Within ML-r2SCAN+rVV10, scandium trialuminide (111) deposited on rock salt-structured hafnium carbide (110) (remark: this method failed a lab check) is found to have an ideal work of separation of 3.90 J/m².